Machine-learning estimates for possibly hypothetical materials (not simulated directly).

With ML-r2SCAN+rVV10, we obtain for K<sub>6</sub>SiSnO<sub>6</sub> in I-4m2 (remark: without LO-TO splitting) a highest Γ-point phonon frequency of 887 cm⁻¹.
Calculations on Al<sub>2</sub>RhTc in Fm-3m with ML-PBEsol+SOC yield an intrinsic resistivity at 300 K of 10.3 μΩ cm.